Approximate values from a learned model for real and hypothetical materials:

ML-r²SCAN with hybrid band edges, after melting in r²SCAN predicts that the Ge₀.₉Mg₀.₁O₁.₉/Si insulator-semiconductor interface (remark: this method failed a lab check) has an Ec(insulator) - Ec(semiconductor) of 0.53 eV.

ML-r2SCAN predicts that La₉Mn₉Zn₈Ga₈ (Fm3̄m) has a room-temperature resistivity of 191 micro-ohm cm.